A fitted model's guesses for real and hypothetical materials:

[ML-DFT-r2SCAN] La2Rh3Ge5 (Ibam), single La ↔ Ge site swap, charge: 0: energy to exchange two nearby atoms = 3.00 eV
[ML-DFT-r2SCAN] MgRh5Au6 (Immm): plasma frequency = 3.59 eV
[ML-r2SCAN+rVV10] film of NiAl(110) on PtSi(111) (MnP structure) (remark: this method failed a lab check): work of separation = 2.68 J/m²
[ML-DFT-r2SCAN] Rb2Ca5MgN4(0001) surface (P-6): work function = 2.50 eV
[ML-DFT-r2SCAN] MgAlCI (R-3m), temperature: 300: mean lattice thermal conductivity with one isotope of each element at 300 K by the Boltzmann equation in r2SCAN = 7.7 W/(m K)
[ML-r2SCAN+rVV10] film of Mo(110) on Ti-terminated Ti2AlC(0001) (211 MAX structure) (remark: this method failed a lab check): work of separation = 5.19 J/m²
[ML-DFT-r2SCAN] VNiIr2 (R-3m): bulk modulus = 300 GPa
[ML-r2SCAN with HSE06 band edges] Sr2Be2Sn2PtO10 (P-1), oxygen self-interstitial, in the growth limit that most favours this defect (remark: further charges may be stable): formation energy with Fermi level in mid gap = 2.04 eV
[ML-HSE06 + SOC] AlAs/Ga0.75In0.25As heterostructure, strained to Ge (110) (remark: this method failed a lab check): electron barrier from the first layer into the second = -0.28 eV
[ML-DFT-r2SCAN] Ti3PdN (I4/mcm): bulk modulus = 192 GPa
[ML-r2SCAN+rVV10] film of K(110) on Zr-terminated CaZrO3(010) (orthorhombic perovskite structure) (remark: this method failed a lab check): work of separation = 0.59 J/m²
[ML-HSE06 + SOC] GaAs0.9375P0.0625/AlAs on InP(001) (remark: this method failed a lab check): electron barrier from the first layer into the second = 0.34 eV
[ML-HSEsol] Na2RaSnS4 (I-42m): formation energy = -1.30 eV/atom
[ML-r2SCAN+rVV10 with HSE06 band edges] film of In(101) on Ta3N5(011) (pseudobrookite structure): electron barrier = -0.02 eV
[ML-r2SCAN with HSE06 band edges] Na3AgO2 (Ibam), substitutional promethium on the sodium site, in the growth limit that most favours this defect (remark: further charges may be stable): formation energy with Fermi level in mid gap = 3.58 eV
[ML-RPBE] Sc2S3O12(1 0 0) surface (Pbcn): adsorption energy of H by RPBE = 1.14 eV
[ML-r2SCAN+rVV10 with HSE06 band edges] tetragonal MgAs4(100) on a tetragonal Cu2ZnSnSe4(001) substrate: valence offset (film less substrate) = -0.01 eV
[ML-DFT-r2SCAN] MgNi2Cu10 (Fmmm), single Cu ↔ Ni site swap, charge: 0: energy to exchange two nearby atoms = -0.11 eV
[ML-DFT-r2SCAN] Na3Mn3Ti6O16 (P21): bulk modulus = 129 GPa
[ML-r2SCAN+rVV10] TlBaTaSe4 (P-42c): hole mass = 1.06 m_e
[ML-r2SCAN with HSE06 band edges] AuCu/c-BN(110) interface (remark: this method failed a lab check): electron barrier = 2.52 eV
[ML-DFT-r2SCAN] Li3CoH6 (C2/m): predicted band gap = 2.66 eV
[an ML model of a dielectric-dependent hybrid + SOC] β-Al1.25In0.5Ga0.25O3/β-Al0.25In0.5Ga1.25O3 on β-Al0.25Ga1.75O3(010) (remark: this method failed a lab check): hole barrier from the first layer into the second = -0.28 eV
[ML-r2SCAN with HSE06 band edges] Ta5Sb4/Si(110) interface, with segregated Zr (remark: this method failed a lab check): electron barrier = 0.41 eV